Estimated by a model fitted to DFT

diamond (C), nearest-neighbour configuration of a single Cl interstitial and Mg at a site normally held by C / estimated HSE06 / binding energy for Mg_C(0) + Cl_i(+1) → Mg_C–Cl_i(+1): 4 eV
wurtzite ZnO (P63mc), substitutional Be on the Zn site as a nearest neighbour of Te at a site normally held by O / ML-HSE06 / binding energy for Be_Zn(+1) + Te_O(+2) → Be_Zn–Te_O(+3): 1.17 eV
monoclinic HfO2, La_Hf substitution beside substitutional Br on the O sublattice / ML-estimated HSE06 / pair binding energy (Br_O(+3) + La_Hf(-1) → Br_O–La_Hf(+2)): 1.21 eV
rutile TiO2 (P42/mnm), one Mn atom in place of a host Ti atom directly beside an interstitial C atom / ML-HSE06 / defect-pair binding energy for Mn_Ti(-1) + C_i(0) → Mn_Ti–C_i(-1): 0.54 eV
MgO (Fm-3m), nearest-neighbor pair of N at an O site and substitutional Be on the Mg sublattice / ML-HSE06 / binding energy when E_F lies at the valence band's top: 2.25 eV
bixbyite In2O3 (Ia-3), complex of the Mo_In substitutional defect and a single W atom replacing In at nearest-neighbour separation / surrogate HSE06 / complex binding energy, Mo_In(+3) + W_In(+3) → Mo_In–W_In(+6): -2.61 eV
wurtzite AlN, interstitial H next to interstitial N / ML-predicted HSE06 / pair binding energy for a Fermi level at mid-gap: 2.5 eV
wurtzite GaN, extra, interstitial O atom beside a Ga vacancy / surrogate HSE06 / reaction energy gain for v_Ga(+1) + O_i(+1) → v_Ga–O_i(+2): 2.55 eV